# Approximate values from a learned model for possibly hypothetical materials

Task: estimate the ML-r2SCAN result for NiSc6Zn5 (space group Cmmm, #65).
Answer: DOS(E_F) 0.67 per eV per atom

Q: What does ML-r2SCAN + spin-orbit coupling give for F2Mg5O22Pd2Si8 (space group C2/m, #12)?
A: The valence-band spin splitting is 0.0 meV.

Q: What does ML-r2SCAN give for C2N4OP2 (space group C2/c, #15) (temp. 300 K)?
A: The median lifetime of heat-carrying phonons is 11 ps.

Task: estimate the ML-r2SCAN result for La3Hf4N8 (space group R-3m).
Answer: volumetric mass density 9 g/cm^3

Q: What does ML-r2SCAN+U give for IrOF2 (space group I4/mcm)?
A: The 450 nm reflectance is 16 %.

Task: estimate the ML-r2SCAN result for YHf4Ge2 (space group P42/mnm).
Answer: vibrational Helmholtz energy A_vib at 100 K 18 meV/atom

Task: estimate the ML-r2SCAN shifted to the HSE06 gap + spin-orbit coupling result for Ba4Bi4Te3S3O4 (space group I-42m).
Answer: refractive index n (λ → ∞) 3.6

Task: estimate the ML-r2SCAN result for GaRh2 (space group I4_1/amd, #141).
Answer: volume-normalized absorption cross section of a small nanosphere in water (700–1350 nm) 3.3 μm²/μm³

Task: estimate the ML-r2SCAN result for AlCuRh4Sc2 (space group P-31m, #162).
Answer: mean-field estimate of the ordering temperature 56 K

Task: estimate the ML-r2SCAN+rVV10 result for C2H4F2O6K2S2 (space group C2/c, #15).
Answer: C13 15 GPa

Q: What does ML-r2SCAN+rVV10 shifted to the HSE06 gap give for BrH13O5Ru10 (space group P-1, #2)?
A: The double refraction at long wavelengths is 0.4.

Task: estimate the ML-r2SCAN result for F12Ga3Na2Tl (space group R-3m, #166).
Answer: hole effective mass m_h* in the (001) plane 8 m0

Q: What does ML-r2SCAN give for Ir2LaMgPd (space group Imm2, #44)?
A: The C11 is 194 GPa.

Q: What does ML-r2SCAN give for Pt2SnO4 (space group P2/m)?
A: The ρλ along the worst axis is 153 ×10⁻¹⁶ Ω m².

Q: What does ML-r2SCAN give for BiMnO5P (space group P-1, #2)?
A: The vibrational Helmholtz energy A_vib at 100 K is 74 meV/atom.

Task: estimate the ML-r2SCAN result for Co5Ru (space group Cmmm, #65).
Answer: Poisson ratio (ν) 0.30

Task: estimate the ML-r2SCAN+rVV10 result for H2MnO6PbS (space group P2_1/m, #11).
Answer: DOS-weighted average phonon frequency ω_av 646 cm^-1

Task: estimate the ML-r2SCAN result for P8SeTa14Te7V2 (space group I-4m2, #119).
Answer: imaginary part of the interband dielectric function at 0.5 eV 38

Q: What does ML-r2SCAN give for Ag6YZn (space group Amm2, #38)?
A: The DOS(E_F) is 0.37 per eV per atom.

Task: estimate the ML-r2SCAN result for CoCu30Mn8Ni (space group P4/mmm, #123).
Answer: formation energy E_f calculated with spin–orbit coupling (SOC) 0.0 eV/atom

Q: What does ML-r2SCAN give for AuHf5 (space group Cmmm, #65)?
A: The bulk modulus is 118 GPa.

Task: estimate the ML-r2SCAN+U result for B2MnO6Sr2 (space group R-3m, #166).
Answer: vibrational Helmholtz energy A_vib at 298 K 55 meV/atom

Task: estimate the ML-r2SCAN result for MnMo3Nb6 (space group P2_1/m, #11).
Answer: L* value 82

Q: What does ML-r2SCAN give for CaGe (space group Cmcm, #63)?
A: The C66 is 34 GPa.

Q: What does ML-r2SCAN give for Al5Ca14Mg28Zn22 (space group Pm, #6)?
A: The C33 is 73 GPa.

Task: estimate the ML-r2SCAN result for BaPd2Au3 (space group P6/mmm).
Answer: unscreened intraband plasma energy 4.6 eV

Q: What does ML-r2SCAN give for YIrIn5 (space group P4/mmm)?
A: The imaginary part of the interband dielectric function at 3 eV is 16.

Task: estimate the ML-r2SCAN+rVV10 result for I3IrS6 (space group R-3c, #167).
Answer: high-frequency edge of the phonon DOS 443 cm^-1

Task: estimate the ML-r2SCAN result for CCa3Mn (space group Pmmm, #47).
Answer: mean-field estimate of the ordering temperature 992 K

Q: What does ML-r2SCAN give for Cu9Ir2Pd3 (space group P4/mmm, #123)?
A: The Fermi-level spin polarization magnitude is 4 %.

Q: What does ML-r2SCAN give for Ag2F8IrRh (space group C2/m, #12)?
A: The highest long-wavelength LO phonon frequency ω_LO is 592 cm^-1.

Q: What does ML-r2SCAN give for AuNi4V (space group P2_1/m, #11)?
A: The ρλ along the worst axis is 21 ×10⁻¹⁶ Ω m².